ML-HSE06 on a learned potential's paths predicts that Zn vacancy hopping in ZnGeP2 (I-42d) (ion charge: 2, path: the easiest) has a migration barrier of 1.5 eV. ML-r²SCAN on a learned potential's paths gives O vacancy hopping in Y4V2Ge4O17 (P1) (ion charge: -2, path: the easiest) a migration barrier of 0.7 eV.